Machine-learning estimates, not calculations

Task: estimate the ML-predicted HSE06 result for interstitial C next to interstitial Ga in wurtzite GaN [P63mc] (remark: shallow levels aren't counted).
Answer: (+/0) CTL above the VBM 2.76 eV

Q: What does surrogate HSE06 give for O on C's site next to interstitial Cl in C [Fd-3m] (remark: shallow levels aren't counted)?
A: The (0/-) CTL above the VBM is 3.28 eV.

Task: estimate the surrogate HSE06 result for the (P_Te + Zn_Cd) complex in cubic cadmium telluride (remark: shallow levels aren't counted).
Answer: (+/-) CTL above the VBM 0.2 eV

Q: What does surrogate HSE06 give for Ta on Zr's site next to Zn on Zr's site in monoclinic ZrO2 [P21/c] (remark: shallow levels aren't counted)?
A: The (2+/+) CTL above the VBM is 0.39 eV.

Task: estimate the estimated HSE06 result for S on O's site next to interstitial Ni in tetragonal SrTiO3 [I4/mcm] (remark: shallow levels aren't counted).
Answer: (8+/6+) CTL above the VBM 0.94 eV

Q: What does ML-HSE06 give for Al on Ga's site next to As on Ga's site in zinc-blende GaAs [F-43m] (remark: shallow levels aren't counted)?
A: The (2+/+) CTL above the VBM is 0.46 eV.

Q: What does ML-HSE06 give for the (Ni_Hf + Ti_Hf) complex in ferroelectric orthorhombic hafnium oxide (remark: shallow levels aren't counted)?
A: The (-/2-) CTL above the VBM is 1.67 eV.

Task: estimate the ML-estimated HSE06 result for the (Cl_Te + Mn_i) complex in zinc telluride (ZnTe) [F-43m] (remark: shallow levels aren't counted).
Answer: (+/0) CTL above the VBM 1.38 eV

Task: estimate the ML-HSE06 result for the (Sb_Al + Te_O) complex in θ-alumina [C2/m] (remark: shallow levels aren't counted).
Answer: (0/2-) CTL above the VBM 6.09 eV

Q: What does estimated HSE06 give for the (Ca_Ge + Na_Ge) complex in quartz-type germanium dioxide (remark: shallow levels aren't counted)?
A: The (-/2-) CTL above the VBM is 3.55 eV.

Q: What does estimated HSE06 give for the (Fe_In + C_i) complex in bixbyite indium oxide [Ia-3] (remark: shallow levels aren't counted)?
A: The (3+/+) CTL above the VBM is 2.14 eV.

Q: What does ML-HSE06 give for the (In_Zr + O_i) complex in HZO (HfZrO4) [Pc] (an ordered alloy) (remark: shallow levels aren't counted)?
A: The (-/3-) CTL above the VBM is 2.41 eV.

Q: What does ML-HSE06 give for vanadium (V, which isn't a vacancy) on Si's site next to interstitial Li in 4H-SiC [P63mc] (remark: shallow levels aren't counted)?
A: The (2+/+) CTL above the VBM is 0.63 eV.

Task: estimate the ML-HSE06 result for the (Ti_Si + F_i) complex in zirconium silicate (ZrSiO4) [I41/amd] (remark: shallow levels aren't counted).
Answer: (+/0) CTL above the VBM 0.67 eV

Q: What does ML-estimated HSE06 give for the (Be_i + N_i) complex in tungstenite (tungsten disulfide) [P63/mmc] (remark: shallow levels aren't counted)?
A: The (+/-) CTL above the VBM is 1.45 eV.

Q: What does ML-HSE06 give for P on O's site next to interstitial O in α-quartz SiO2 [P3221] (remark: shallow levels aren't counted)?
A: The (3+/2+) CTL above the VBM is 0.85 eV.